Estimates for ideal, clean interfaces

crystal	functional	remark	work of separation [J/m²]
Ca2Sn(100) [Pnma] on BaS3(001) [P-42_1m]	ML-estimated r²SCAN+rVV10	-	1.5
ScPt3(110) [Pm-3m] on MgAu(110) [Pm-3m]	ML-estimated r²SCAN+rVV10	-	3.3
FeSn(10-10) [P6/mmm] on TaRu(101) [P4/mmm]	ML-estimated r²SCAN+rVV10	-	3.1
P6222 NbGe2(0001) on R-3m Al4C3(0001)	ML-estimated r²SCAN+rVV10	this method failed a lab check: work of separation	1.3
P42/mnm MoO2(001) on P42/nmc HfO2(001)	ML-estimated r²SCAN+rVV10	this method failed a lab check: work of separation	2.5
AuZn(110) [Pm-3m] on TmNiSb(110) [F-43m]	ML-estimated r²SCAN+rVV10	this method failed a lab check: work of separation	2.2
YRh2(110) [Fd-3m] on LiI(110) [Fm-3m]	ML-estimated r²SCAN+rVV10	this method failed a lab check: work of separation	1
ScAlN2(010) [Pmc2_1] [wurtzite (10-10)] on FeP2(010) [Pnnm]	ML-estimated r²SCAN+rVV10	-	2.4
NdZn(111) [Pm-3m] on VH2(111) [Fm-3m]	ML-estimated r²SCAN+rVV10	-	2.3
As(0001) [R-3m] on PdCoO2(0001) [R-3m]	ML-estimated r²SCAN+rVV10	-	2.9
PtCoO2(0001) [R-3m] on Al5C3N(0001) [P6_3/mmc]	ML-estimated r²SCAN+rVV10	this method failed a lab check: work of separation	3.8
MnIr(112) [P4/mmm] on Sb2S3(100) [Pnma]	ML-estimated r²SCAN+rVV10	this method failed a lab check: work of separation	2